Estimated by a model fitted to DFT

We ran surrogate r2SCAN+rVV10 on Al3Sc(111)/LiF(001) (rock salt type) (remark: this method failed a lab check: a work of adhesion's change between two substrates) and found that its work of separation is 0.43 J/m2.
When Fm-3m GeTe(111) on R-3m YOF(0001) is calculated with surrogate r2SCAN+rVV10, the work of separation is 0.24 J/m2.
We ran surrogate r2SCAN+rVV10 on Fd-3m PrPt2(110) on R-3 CaSnO3(10-14) (remark: this method failed a lab check: work of separation) and found that its work of separation is 2.19 J/m2.
When Cmc21 BaZnF4(010) on C2/m Ga2O3(100) is calculated with surrogate r2SCAN+rVV10, the work of separation is 0.66 J/m2.
When KAuO2(001) on CaSO4(001) is calculated with surrogate r2SCAN+rVV10, the work of separation is 0.33 J/m2.
We ran surrogate r2SCAN+rVV10 on Y(0001)/TaSi2(10−11) (C40 type) (remark: this method has passed no lab check, and failed one on pairs that react) and found that its work of separation is 3.05 J/m2.
We ran surrogate r2SCAN+rVV10 on MoSi2(110) on WC(10-11) and found that its work of separation is 4.54 J/m2.
When Si2N2O(110) on rhombohedral LaAlO3(10-11) is calculated with surrogate r2SCAN+rVV10, the work of separation is 2.44 J/m2.
We ran surrogate r2SCAN+rVV10 on Ni3Se2(11-20) on MgAl2O4(110) (remark: this method failed a lab check: work of separation) and found that its work of separation is 1.38 J/m2.
When TbAs(100) on GaAs(110) is calculated with surrogate r2SCAN+rVV10 (remark: this method failed a lab check: work of separation), the work of separation is 0.61 J/m2.
When PdCoO2(0001) on NiSi2(111) is calculated with surrogate r2SCAN+rVV10, the work of separation is 4.9 J/m2.
When Im-3m Ta(110) on Pm-3m YbIn(110) is calculated with surrogate r2SCAN+rVV10, the work of separation is 2.92 J/m2.
When Mg(0001) on NaCl(001) (rock salt structure) is calculated with surrogate r2SCAN+rVV10 (remark: this method failed a lab check: a work of adhesion's change between two substrates), the work of separation is 0.2 J/m2.
We ran surrogate r2SCAN+rVV10 on orthorhombic CsPbBr3(010) on Bi2O2Se(103) and found that its work of separation is 0.52 J/m2.
We ran surrogate r2SCAN+rVV10 on R3m NiS(02-21) on Fm-3m Pt(111) and found that its work of separation is 2.46 J/m2.
We ran surrogate r2SCAN+rVV10 on Ta5B6(010) on Nb3B2(100) and found that its work of separation is 6.86 J/m2.
We ran surrogate r2SCAN+rVV10 on CaO2H2(0001) on CaGeN2(100) and found that its work of separation is 0.9 J/m2.
When Pm-3m FeRh(110) on R-3m RbHoSe2(0001) is calculated with surrogate r2SCAN+rVV10 (remark: this method failed a lab check: work of separation), the work of separation is 0.35 J/m2.
We ran surrogate r2SCAN+rVV10 on Se(10-10) on CuBS2(101) and found that its work of separation is 0.62 J/m2.
When P-3m1 ZrS2(0001) on P63/mmc LiO(0001) is calculated with surrogate r2SCAN+rVV10, the work of separation is 0.59 J/m2.
When ZrSi2(021) on TiB2(10-12) is calculated with surrogate r2SCAN+rVV10, the work of separation is 2.91 J/m2.
We ran surrogate r2SCAN+rVV10 on Ag2SiS3(10-1) on BAs(111)A and found that its work of separation is 0.81 J/m2.
When Zr2InN(0001) on ScAs(100) is calculated with surrogate r2SCAN+rVV10, the work of separation is 2.81 J/m2.
We ran surrogate r2SCAN+rVV10 on Ba2Nb5O9(001) on LaAsTe(101) (remark: this method failed a lab check: work of separation) and found that its work of separation is 0.97 J/m2.
We ran surrogate r2SCAN+rVV10 on ZnCN2(100) on RbHoO2(0001) and found that its work of separation is 0.54 J/m2.
We ran surrogate r2SCAN+rVV10 on Fm-3m Cu(100) on Fd-3m LaPt2(100) and found that its work of separation is 2.94 J/m2.
We ran surrogate r2SCAN+rVV10 on Ni3Sn4(100) on trigonal SiO2(10-10) (remark: this method failed a lab check: work of separation) and found that its work of separation is 2.17 J/m2.
When Cmcm BaPdS2(010) on Cmce Ba2PdF6(111) is calculated with surrogate r2SCAN+rVV10, the work of separation is 0.96 J/m2.
When In(001) on Fe3Al(100) is calculated with surrogate r2SCAN+rVV10, the work of separation is 2.34 J/m2.
When Zn(0001) on Nb4O5(201) is calculated with surrogate r2SCAN+rVV10, the work of separation is 1.32 J/m2.
We ran surrogate r2SCAN+rVV10 on Os(0001) on TlSbTe2(10-14) (remark: this method failed a lab check: work of separation) and found that its work of separation is 2.22 J/m2.
When TaON(111) on CaHBr(001) is calculated with surrogate r2SCAN+rVV10, the work of separation is 0.35 J/m2.